Surrogate-model predictions

| Crystal | Space group | Case | Functional | Remark | Result |
|---|---|---|---|---|---|
| YF3 | Pnma | Ba interstitial carrying total charge +2, orthorhombic | estimated r2SCAN | - | energy barrier for diffusion (excluding formation) 1.75 eV |
| α-quartz SiO2 | - | As on O's site next to Y on Si's site | ML-estimated HSE06 | shallow levels aren't counted | +2/+1 thermodynamic level (from VBM) 2.1 eV |
| germanium | - | complex of zinc at a germanium site and a hydrogen interstitial | ML-estimated HSE06 | - | equilibrium binding energy at the valence band's top 1.1 eV |
| 4H-SiC | - | Al on Si's site next to Cl on C's site | estimated HSE06 | shallow levels aren't counted | E(0/-1) − E_VBM 2.94 eV |
| zinc-blende InP | - | mobile interstitial Mo in the +2 charge state | ML-estimated HSE06 | - | migration barrier 1.35 eV |
| monoclinic HfO2 | - | Si interstitial with charge +2 | ML-estimated r2SCAN | - | kinetic barrier to long-range diffusion 2.72 eV |
| Si | Fd-3m | Sr on Si moving with a neighbouring V_Si in charge state 0, diamond-cubic | ML-estimated r2SCAN | - | hopping barrier for long-range diffusion 2.41 eV |
| TiO2 | P42/mnm | interstitial Al in charge state +1, rutile | ML-HSE06 | - | migration barrier 1.22 eV |
| C-type Sc2O3 | - | first-neighbour pair formed by Cl substituting for O and a single Sn atom replacing Sc | surrogate HSE06 | - | pair binding energy (Cl_O(-1) + Sn_Sc(-1) → Cl_O–Sn_Sc(-2)) 0.66 eV |
| La2O3 | P-3m1 | Br migration by the interstitial mechanism, hexagonal, charge +1 | surrogate r2SCAN | - | kinetic barrier to long-range diffusion 1.11 eV |
| CoSi2 | Fm-3m | Zn_Si-V_Si pair, fluorite-type | ML-r2SCAN | - | migration barrier 1.81 eV |
| diamond | - | Ge in place of one C atom next to Ru substituting for C | ML-HSE06 | - | binding energy of the complex formed via Ge_C(0) + Ru_C(0) → Ge_C–Ru_C(0) -0.48 eV |
| CdTe | - | Co_int(+2), zinc-blende | surrogate r2SCAN | - | energy barrier for diffusion (excluding formation) 0.45 eV |
| HfZrO4 | Pc | one O atom in an interstitial position with a single Fe atom replacing Hf as its nearest neighbour, an ordered alloy | ML-predicted HSE06 | - | pair binding energy (Fe_Hf(-2) + O_i(-2) → Fe_Hf–O_i(-4)) -0.05 eV |
| wurtzite AlN | P63mc | Ga atom occupying an Al site paired with Na at an Al site | ML-estimated HSE06 | shallow levels aren't counted | energy of the 0/-1 transition above the valence band top 1.2 eV |
| bulk 2H-MoS2 | - | nearest-neighbour configuration of the Li interstitial and an interstitial Li atom | ML-estimated HSE06 | - | pair binding energy for a Fermi level at the conduction band's bottom -0.37 eV |
| monoclinic ZrO2 | P21/c | N atom occupying an O site next to an O atom at an interstitial site | ML-estimated HSE06 | - | pair binding energy (N_O(-1) + O_i(0) → N_O–O_i(-1)) 0.54 eV |
| bixbyite In2O3 | - | Br replacing an O atom paired with a Cl interstitial | ML-estimated HSE06 | - | Fermi-level-dependent binding energy at mid-gap -0.33 eV |
| CaF2 | Fm-3m | interstitial Be diffusion, fluorite-type, charge +2 | ML-estimated r2SCAN | - | energy barrier for diffusion (excluding formation) 0.97 eV |
| zinc-blende ZnSe | - | P_int carrying total charge +5 | estimated r2SCAN | - | migration energy 1.96 eV |
| wurtzite GaN | - | single N interstitial as a nearest neighbour of a single La atom replacing Ga | ML-HSE06 | shallow levels aren't counted | ε(+3/+2) measured down from the conduction band edge 2.81 eV |
| ZrSiO4 | - | diffusing Be interstitials [+2], zircon-type | surrogate r2SCAN | - | migration enthalpy 0.39 eV |
| rutile SnO2 | - | B_Sn-Ti_Sn pair | ML-estimated HSE06 | - | binding energy for all-neutral constituents 0.41 eV |
| zinc-blende GaAs | - | Br-on-As substitution as a nearest neighbour of Mg substituting for Ga | ML-estimated HSE06 | - | charge-neutral pair binding energy 1.82 eV |